Values estimated by a neural network for possibly hypothetical materials (not calculations)

When triclinic NaZnBO3 [P-1] is calculated with ML-DFT (r2SCAN), the highest phonon frequency is 1420 cm-1.

We ran ML-DFT (r2SCAN) on rhombohedral Sr2Ta2NiSn4Au [R3m] and found that its cohesive energy with spin-orbit coupling is 4.24 eV/atom.

When orthorhombic Mo2SO7 [Pmn21] is calculated with ML-r2SCAN+rVV10 and r2SCAN, the hole Frohlich coupling is 3.10.

When Ni4CoRe2O12 [R-3m] is calculated with ML-r2SCAN+U, the vibrational free energy (1000 K) is -204 meV/atom.

We ran ML-DFT (r2SCAN) on tetragonal Ti4CrCo3 [P4/mmm] and found that its sunlight absorbed by an opaque piece is 45.9 %.

We ran ML-r2SCAN+rVV10 on monoclinic KBi2O3F [P21/m] and found that its elastic constant (C13) is 21 GPa.

We ran ML-DFT (r2SCAN) on tetragonal VNiRhZn [P4mm] and found that its elastic constant (C44) is 112.5 GPa.

When RbIO2F2 [Pca21] is calculated with ML-DFT (r2SCAN), the Young's modulus is 21.4 GPa.